Estimated by a model fitted to DFT

surrogate r2SCAN run on TiO2, interstitially diffusing As [+3], rutile finished: long-range migration barrier = 1.3 eV
ML-estimated r2SCAN run on MgO (space group Fm-3m), Te atom at an interstitial site with charge +2, rock-salt finished: migration barrier = 1.7 eV
ML-r2SCAN run on Si (space group Fd-3m), Nb migration by the vacancy mechanism, diamond-cubic, on Si's site, paired with a vacancy of Si, charge 0 finished: migration barrier = 2.23 eV
surrogate r2SCAN run on germanium, vacancy-mediated Re_Ge (V_Ge partner) with charge 0 finished: migration energy = 1.52 eV